Estimates from a network trained on simulations for possibly hypothetical materials:

compound & method & unrelaxed work of separation W_sep [J/m2] \\
\hline
IrTe2/ML ZrNCl contact & ML-r2SCAN+rVV10 & 0.22 \\
Ti2CCl2/ML MoSi2N4 contact & ML-r2SCAN+rVV10 & 0.29 \\
monolayer PtTe2 on Ni(100) & ML-r2SCAN+rVV10 & 1.89 \\
Cr (110)/ML PtS2 contact & ML-r2SCAN+rVV10 & 2.63 \\
monolayer α-In2Se3 (tetrahedral In down) on Ir(100) & ML-r2SCAN+rVV10 & 2.89 \\
monolayer MoSi2N4 on Bi(01-12) & ML-r2SCAN+rVV10 & 0.29 \\
Cu (100)/ML PdSe2 contact & ML-r2SCAN+rVV10 & 2.01 \\
monolayer MoSSe (S side down) on As(0001) & ML-r2SCAN+rVV10 & 0.28 \\
monolayer α-In2Se3 (octahedral In down) on Y(0001) & ML-r2SCAN+rVV10 & 6.05 \\
Os (0001)/ML InSe contact & ML-r2SCAN+rVV10 & 2.15 \\
Ta (110)/ML MoSi2N4 contact & ML-r2SCAN+rVV10 & 0.35 \\
In (001)/ML PtSe2 contact & ML-r2SCAN+rVV10 & 0.51 \\
TiS2/ML ZrS2 contact & ML-r2SCAN+rVV10 & 0.25 \\
monolayer Bi2Se3 on MoSi2(110) & ML-r2SCAN+rVV10 & 1.21 \\
NiTe2/ML MoSi2N4 contact & ML-r2SCAN+rVV10 & 0.29 \\
Ir (110)/ML SnO contact & ML-r2SCAN+rVV10 & 2.95 \\
AuIn2 (111)/ML PtSe2 contact & ML-r2SCAN+rVV10 & 0.58 \\
Os (0001)/ML α-In2Se3 (octahedral In down) contact & ML-r2SCAN+rVV10 & 2.54 \\
monolayer BiOCl on TiSe2 & ML-r2SCAN+rVV10 & 0.22 \\
monolayer ZrSe3 on NiSi2(111) & ML-r2SCAN+rVV10 & 0.99 \\
Ag (100)/ML GeSe contact & ML-r2SCAN+rVV10 & 0.91 \\
monolayer ZrS2 on Mg(10-10) & ML-r2SCAN+rVV10 & 1.13 \\
monolayer WSi2N4 on Cu(110) & ML-r2SCAN+rVV10 & 0.50 \\
Td-WTe2/ML SnSe2 contact & ML-r2SCAN+rVV10 & 0.25 \\
Ta (110)/ML SnSe2 contact & ML-r2SCAN+rVV10 & 6.90 \\
Sc (10-10)/ML MoSSe (S side down) contact & ML-r2SCAN+rVV10 & 4.03 \\
monolayer phosphorene on Mo(110) & ML-r2SCAN+rVV10 & 4.83 \\
Pd (111)/ML WSSe (S side down) contact & ML-r2SCAN+rVV10 & 1.32 \\
Ti (10-10)/ML PtS2 contact & ML-r2SCAN+rVV10 & 6.89 \\
Ru (10-11)/ML Sb2Te3 contact & ML-r2SCAN+rVV10 & 3.01 \\
IrO2 (110)/ML ZrSe3 contact & ML-r2SCAN+rVV10 & 1.12 \\
Ga (010)/ML GaTe contact & ML-r2SCAN+rVV10 & 0.41 \\